Surrogate-model predictions

Crystal	Theory	Remark	Work of separation [J/m²]
Ti(10-10) [P63/mmc] deposited on CoPt(001) [P4/mmm]	ML-estimated r2SCAN+rVV10	-	5.7
Cmcm NiB(010) on Fd-3m ZnCr2O4(100)	ML-estimated r2SCAN+rVV10	this method failed a lab check: work of separation	1.5
Ni2Ge(100) [Pnma] deposited on Th3N4(01-15) [R-3m]	ML-estimated r2SCAN+rVV10	this method failed a lab check: work of separation	1.8
Cc Cu2SiS3(010) on Cmc21 Ge2ON2(110)	ML-estimated r2SCAN+rVV10	-	1.3
Ru5Si3(110) [Pbam] deposited on Li2S(110) [Fm-3m]	ML-estimated r2SCAN+rVV10	this method failed a lab check: work of separation	1.7
Sr(10-10) [P63/mmc] deposited on TiAl3(001) [I4/mmm]	ML-estimated r2SCAN+rVV10	-	1.7
MoP2(111) [Cmc21] deposited on Hf3Al3C5(0001) [P63/mmc]	ML-estimated r2SCAN+rVV10	-	2.7
YCuS2(100) [Pnma] deposited on La2O2S(01-11) [P-3m1]	ML-estimated r2SCAN+rVV10	-	0.8
CrO2(100) [P42/mnm] deposited on ZnS(110) [F-43m]	ML-estimated r2SCAN+rVV10	this method failed a lab check: work of separation	0.5
SnTe(100) [Fm-3m] deposited on GaN(110) [F-43m]	ML-estimated r2SCAN+rVV10	-	1.1
IrGe4(10-10) [P3121] deposited on Cu2MgSiSe4(010) [Pmn21]	ML-estimated r2SCAN+rVV10	this method failed a lab check: work of separation	0.9
Ba3P2O8(0001) [R-3m] deposited on YPtSb(100) [F-43m]	ML-estimated r2SCAN+rVV10	-	0.4
ZrB2(10-11) [P6/mmm] deposited on TiSi2(001) [Fddd]	ML-estimated r2SCAN+rVV10	-	3.2
CuZn(110)/rock salt-type TiC(001) stack	ML-estimated r2SCAN+rVV10	this method has passed no lab check, and failed one on pairs that react	2.3
Pmmn RuB2(001) on Fm-3m Co2MnSi(110)	ML-estimated r2SCAN+rVV10	-	3.5
CoAl(110) [Pm-3m] deposited on RuB2(100) [Pmmn]	ML-estimated r2SCAN+rVV10	-	4.4
TiRu(111) [Pm-3m] deposited on Pd(110) [Fm-3m]	ML-estimated r2SCAN+rVV10	-	5.2
FeSe2(001) [Pnnm] deposited on MoS2(0001) [P63/mmc]	ML-estimated r2SCAN+rVV10	-	0.4
VTc(110) [Pm-3m] deposited on YRh2(110) [Fd-3m]	ML-estimated r2SCAN+rVV10	-	4.7
ZrW2(111) [Fd-3m] deposited on La4Ti3O12(0001) [R-3]	ML-estimated r2SCAN+rVV10	this method failed a lab check: work of separation	2.6
AgBr(100) [Fm-3m] deposited on BiOCl(001) [P4/nmm]	ML-estimated r2SCAN+rVV10	-	0.4
InF3(10-14) [R-3c] deposited on CuAlS2(110) [I-42d]	ML-estimated r2SCAN+rVV10	-	1.4
TaN(11-20) [P-6m2] deposited on ZrPtGe(001) [Pnma]	ML-estimated r2SCAN+rVV10	-	3.2
Pt3Ge(211) [I4/mcm] deposited on TaB2(0001) [P6/mmm]	ML-estimated r2SCAN+rVV10	-	4.9